Surrogate-model predictions

ML-r²SCAN+rVV10 predicts that Pmmm KAuO2(010) on F-43m CdS(100) has an ideal work of separation (W_sep) of 0.63 J m-2.
ML-r²SCAN+rVV10 gives TmIn3(111)/In(110) an ideal work of separation (W_sep) of 1.28 J m-2.